Estimates, from a fitted model

For each compound: ML-estimated refractive index n; ML-estimated formation enthalpy [eV per atom]
K3NaNiCl6: 1.6 -1.8
MgSeO₄: 1.7 -1.7
N₂H₈Ge₀.₉₂Si₀.₀₈F₆: 1.4 -1.5
Zn₀.₉₈₆Ge₀.₀₂₀₇Sb₀.₂₃₈₃Te₀.₇₅₅: 3.1 -0.46
LaInGe2O7: 1.9 -2.4
Zr₃Al₂Ca₃O₁₂: 1.9 -3.7
IrC₄O₄: 1.8 -0.68
SnGaNaO₄: 1.8 -2.1
BeAlSiO₅K: 1.6 -3.1
K0.96Na0.04FeS2O8: 1.7 -1.8
TiLi₂SeO₆: 2.0 -2.1
LiEr₀.₀₁Lu₀.₉₉H₄: 2.4 -0.56
hexagonal AuCl₀.₄F₂.₆ (P6₁22, hexagonal): 1.8 -0.9
TlHO: 2.2 -0.77
rhombohedral BiSn₂NaO₆ (R3c, rhombohedral): 2.1 -1.8
Ba₀.₄₄₁₆Pb₀.₁₁₀₄Mn₀.₂₇₃Sr₀.₁₇₅F₂: 1.5 -3.6
Cr₃Mg₂Li₂O₁₂: 1.9 -2.2
Ba₂Na₂S₃O₁₂: 1.6 -2.3
CaH₂FBrO₃: 1.6 -1.4
P213 Na2Ni2(SO4)3: 1.6 -1.7
Ia-3d Ba3Fe2O12Si3: 1.8 -3.0
Ge₁.₀₁Te₀.₉₈Se₀.₀₂: 5.4 -0.22
Mg₂Na₆Si₄SO₁₆: 1.5 -2.7
CaGe₂B₂O₈: 1.7 -2.5
K3CsMgI6: 1.8 -1.6
Ba₂OF₂: 1.7 -3.7
Ce3Sc2Se6S3: 3.4 -2.0
Sr2Tl3In3SiS10: 2.4 -1.1
CuVSrBrO₄: 2.0 -2.2
orthorhombic ZnTeO₄ (Pnma, orthorhombic): 2.0 -1.4
CuAs₂H₆Cl₂: 1.9 -0.26
K0.15Li0.85Sb3O8: 1.9 -1.7